A fitted model's guesses for real and hypothetical materials (not first-principles results):

When monoclinic Al₃Ga₂Ba₂ (space group C2/m) is calculated with ML-r²SCAN, the cohesive energy Ec is 3.28 eV/atom.
We ran ML-r²SCAN on monoclinic Zr₂LaNaS₆ (space group C2/m) and found that its cohesive energy Ec is 5.35 eV/atom.